Surrogate-model predictions

| formula | functional | remark | ideal work of separation [J m⁻²] |
|---|---|---|---|
| CuAl2(101) (I4/mcm) covered by NbB2(0001) (P6/mmm) | estimated r2SCAN+rVV10 | - | 4.15 |
| CaZn2As2(10-11) (P-3m1) covered by PbSe(111) (Fm-3m) | estimated r2SCAN+rVV10 | - | 0.43 |
| CuAlSe2(110) (I-42d) covered by KErTe2(10-14) (R-3m) | estimated r2SCAN+rVV10 | - | 0.46 |
| ZnGeO3(0001) (R-3) covered by BN(0001) (P63/mmc) | estimated r2SCAN+rVV10 | - | 0.53 |
| BaAl2Te4(100) (P4/nbm) covered by Nb(100) (Im-3m) | estimated r2SCAN+rVV10 | this method failed a lab check: work of separation | 1.91 |
| NbGe2(10-11) (P6222) covered by YbPd(110) (Pm-3m) | estimated r2SCAN+rVV10 | - | 2.63 |
| Te3SeO8(001) (P-1) covered by Ru7B3(11-20) (P63mc) | estimated r2SCAN+rVV10 | this method failed a lab check: work of separation | 1.56 |
| Fd-3m PrMg2(111) on P63/mmc C(0001) | estimated r2SCAN+rVV10 | - | 0.78 |
| AlF3(11-20) (R-3c) covered by V(110) (Im-3m) | estimated r2SCAN+rVV10 | this method failed a lab check: work of separation | 1.02 |
| P213 PtAl(111) on R-3m MgAl2Se4(0001) | estimated r2SCAN+rVV10 | this method failed a lab check: work of separation | 0.89 |
| I4/mmm WSi2(101) on Pm-3m AuZn(110) | estimated r2SCAN+rVV10 | - | 2.49 |
| Ni3Se2(10-11) (R32) covered by SrMg(110) (Pm-3m) | estimated r2SCAN+rVV10 | - | 1.7 |
| MgBe2N2(0001) (P-3m1) covered by Zr5Si3(0001) (P63/mcm) | estimated r2SCAN+rVV10 | this method failed a lab check: work of separation | 1.58 |
| Ca(001) on MgSiN2(100) (β-NaFeO2 structure) | estimated r2SCAN+rVV10 | this method failed its lab check | 1.77 |
| Im-3m Ta(110) on F-43m GaN(100) | estimated r2SCAN+rVV10 | this method failed a lab check: work of separation | 5.38 |
| Sb2S3(100) (Pnma) covered by Sr2Ta2O7(010) (Cmcm) | estimated r2SCAN+rVV10 | - | 0.43 |
| Ni(111) on NaCl(110) (rock salt structure) | estimated r2SCAN+rVV10 | this method failed a lab check: a work of adhesion's change between two substrates | 0.68 |
| P4/mmm FeNi(001) on I4/mmm SrGa4(112) | estimated r2SCAN+rVV10 | - | 2.57 |
| Ag2O(100) (Pn-3m) covered by Ag2BaGeS4(001) (I-42m) | estimated r2SCAN+rVV10 | - | 1.37 |
| orthorhombic perovskite-structured YAlO3(001)–CuAu(101) interface | estimated r2SCAN+rVV10 | this method failed a lab check: a work of adhesion's change between two substrates | 1.23 |
| SnSe(100) (Pnma) covered by NbN(10-11) (P-6m2) | estimated r2SCAN+rVV10 | this method failed a lab check: work of separation | 2.01 |
| Pm-3m NiAl(110) on P4/mmm TaRu(111) | estimated r2SCAN+rVV10 | - | 4.19 |
| Ba5Sb4(100) (Cmce) covered by Cu(111) (Fm-3m) | estimated r2SCAN+rVV10 | this method failed a lab check: work of separation | 1.65 |
| Cmcm Pd3Te2(021) on R-3m As(0001) | estimated r2SCAN+rVV10 | - | 0.84 |